Formula; Symmetry; System; Method; Remark; Result
Ni2WO5; I41/amd; -; ML-DFT (r2SCAN); -; shear modulus G 52 GPa
Cu7Zn3; C2/m; -; ML-DFT (r2SCAN); -; predicted band-gap energy 0.00 eV
Rb2AgVS4; Fddd; -; ML-DFT (r2SCAN); -; r2SCAN-calculated ε_inf 4.22
Sn2Be; I4/mcm; -; ML-DFT (r2SCAN); -; bulk modulus 60 GPa
Sr4AlFeF16; Pnma; -; ML-DFT (r2SCAN); -; average electron effective mass 14.5 m0
Ba4Pt; Cmce; -; ML-DFT (r2SCAN); -; room-temperature resistivity 66 μΩ cm
MgScZr2C4; Imma; neutral Sc vacancy, scandium-rich environment; ML-DFT (r2SCAN); -; defect formation enthalpy ΔH_f 5.59 eV
TiTcRhGe; F-43m; -; ML-DFT (r2SCAN); -; shear modulus G 116 GPa
Pnma SrHfO3(010) on P-3m1 CaZn2As2(10-11); -; -; ML-r2SCAN+rVV10; this method failed a lab check; interface separation energy 1.23 J/m^2
P-62m TaN(10-10) on Pm-3m CsPbCl3(100); -; -; ML-r2SCAN+rVV10 with HSE06 band edges; this method failed a lab check; n-SBH 0.56 eV
hafnium(IV) selenite; R3; -; ML-r2SCAN+rVV10; -; predicted band-gap energy 4.36 eV
TlGa(CO3)(SiO3); P1; -; ML-r2SCAN+U+rVV10; -; bulk modulus 38.0 GPa
NaLa5S8; I-4; -; ML-DFT (r2SCAN); -; electronic part of the relative permittivity (ε_el) 6.76
Ca2Hf12MgAs15; Immm; -; ML-r2SCAN+rVV10; -; Drude plasma frequency 3.69 eV
Fr2ThSe3; C2/m; -; ML-hybrid DFT (HSE06); -; predicted band-gap energy 3.24 eV
AuCu on AlGaN2(000-1); -; -; ML-r2SCAN with HSE06 band edges; this method failed a lab check; n-SBH 3.12 eV
KNbO3/BaSnO3 on Sr0.5Ca0.5HfO3(001); -; -; an ML model of a dielectric-dependent hybrid with spin–orbit coupling; this method failed a lab check; E_v(KNbO3) - E_v(BaSnO3) 0.67 eV
CuGa2Ge2N5; Pna21; -; ML-DFT (r2SCAN); -; predicted band-gap energy 0.66 eV
Tl2KCoF6; Immm; -; ML-r2SCAN+U and HSE06; -; electronic part of the relative permittivity (ε_el) 2.85
In0.6875Ga0.3125P0.9375Sb0.0625/In0.8125Ga0.1875As0.5P0.5 heterojunction on a (001) InP substrate; -; -; ML-HSE06 with spin–orbit coupling; this method failed a lab check; E_v(In0.6875Ga0.3125P0.9375Sb0.0625) - E_v(In0.8125Ga0.1875As0.5P0.5) -0.02 eV
K3SbSe3; P213; neutral Sb vacancy, antimony-rich environment; ML-r2SCAN+rVV10; -; defect formation enthalpy ΔH_f 2.35 eV
Ca5Sn2As6; Pbam; O interstitial, growth conditions giving the lowest defect formation energy; ML-r2SCAN+rVV10 with HSE06 band edges; further charges may be stable; E_form (E_F at midgap) 1.39 eV
arsenic-antimony-sulfur glass (7 at.% As, 23 at.% Sb and 70 at.% S); -; -; ML-r2SCAN+D3; a learned potential made the glass; energy of formation (E_form) -0.09 eV atom⁻¹
strontium selenite; P21/m; Sr-site La; ML-DD-RSH-CAM; further charges may be stable; trap level E_t − E_v (+/0) 4.84 eV